Machine-learning estimates, not calculations

With surrogate r2SCAN+rVV10, we obtain for the TaAs (001) [I41md]/TiAl (001) [P4/mmm] interface a W_sep of 3.53 J m⁻².
Calculations on the SrRuO3 (010) [Pnma]/NdAlO3 (01-12) [R-3c] interface with surrogate r2SCAN+rVV10 (remark: this method failed a lab check: work of separation) yield a W_sep of 2.67 J m⁻².
Calculations on a CoAl (110) coating on orthorhombic perovskite-type YAlO3 (100) with surrogate r2SCAN+rVV10 (remark: this method failed a lab check: a work of adhesion's change between two substrates) yield a W_sep of 1.5 J m⁻².
Calculations on the ZrB12 (100) [Fm-3m]/Mn2Au (001) [I4/mmm] interface with surrogate r2SCAN+rVV10 yield a W_sep of 4.11 J m⁻².
Calculations on the TaO2 (100) [P42/mnm]/ScAl3 (111) [Pm-3m] interface with surrogate r2SCAN+rVV10 yield a W_sep of 1.7 J m⁻².
With surrogate r2SCAN+rVV10, we obtain for F-43m CdS(100) on Pm-3m Mg3NF3(100) a W_sep of 0.89 J m⁻².
Calculations on the PtSi (100) [Pnma]/YP (100) [Fm-3m] interface with surrogate r2SCAN+rVV10 yield a W_sep of 1.59 J m⁻².
With surrogate r2SCAN+rVV10, we obtain for the MoO2 (10-1) [P21/c]/BeO (0001)A [P63mc] interface (remark: this method failed a lab check: work of separation) a W_sep of 3.78 J m⁻².